Surrogate-model predictions (not calculations)

YRh₄Zn₂Ga [P4/mmm, No. 123]
functional: ML-r2SCAN
universal anisotropy index A^U: 0.19

Pd6PtCu2 [P42/mnm]
functional: ML-r2SCAN
universal anisotropy index A^U: 1.3

Ga₂Ru₂GeB [P4mm, No. 99]
functional: ML-r2SCAN
universal anisotropy index A^U: 0.5

PrAu2(SO4)4 [C2/m]
functional: ML-r2SCAN
universal anisotropy index A^U: 1.8

Ba₅Cu₁₂Pd₅Au₂ [Pm, No. 6]
functional: ML-r2SCAN
universal anisotropy index A^U: 0.7

Sr₃MgGeSb₂O₁₀ [Pmm2, No. 25]
functional: ML-r2SCAN
universal anisotropy index A^U: 0.21

NZn₁₅ [P-6m2, No. 187]
functional: ML-r2SCAN
universal anisotropy index A^U: 0.24

Sr₂Fe₄Ga₃Sn [P-4m2, No. 115]
functional: ML-r2SCAN
universal anisotropy index A^U: 0.4